| crystal | method | remark | electron barrier [eV] |
|---|---|---|---|
| R3m NiS(10-11) on P63/mmc MoSe2(0001) | ML-r2SCAN+rVV10 with HSE06 band edges | this method failed a lab check | 0.9 |